crystal  method  remark  interface separation energy [J m-2]
TaN (101̄0) (P6̄2m) on top of hexagonal NdGa₂ (0001)  ML-r2SCAN+rVV10  this method failed a lab check  3.55
P63mc BeO(10-10) on C2/c BiVO4(11-1)  ML-r2SCAN+rVV10  this method failed a lab check  0.80
trigonal Ni₂In₃ (011̄1) on top of chalcopyrite CuAlTe₂ (001)  ML-r2SCAN+rVV10  this method failed a lab check  1.07
tetragonal BaTiO₃ (100) on top of cubic CoCr₂O₄ (110)  ML-r2SCAN+rVV10  this method failed a lab check  1.80
cubic BaO (100) on top of cubic BaZrO₃ (100)  ML-r2SCAN+rVV10  this method failed a lab check  2.84
cubic CdS (100) on top of β-Mg₂Si (110)  ML-r2SCAN+rVV10  this method failed a lab check  1.26
Im-3m Li(110) on Cmcm Ta3N5(001)  ML-r2SCAN+rVV10  this method failed a lab check  2.52
I4/mmm WSi2(001) on F-43m CdTe(110)  ML-r2SCAN+rVV10  this method failed a lab check  0.97
hexagonal AlN (101̄0) on top of orthorhombic Sb₂Se₃ (101)  ML-r2SCAN+rVV10  this method failed a lab check  0.79
orthorhombic Cr₃C₂ (001) on top of cubic MgS (100)  ML-r2SCAN+rVV10  this method failed a lab check  1.57
Fm-3m Pt(100) on R-3m RbTmO2(10-14)  ML-r2SCAN+rVV10  this method failed a lab check  1.33
tetragonal Sn (100) on top of cubic CaTe (100)  ML-r2SCAN+rVV10  this method failed a lab check  0.48